Task: estimate the ML-r²SCAN+rVV10 result for F₇GaPb in C2/m, #12.
Answer: hole effective mass mh* 8.4 m_e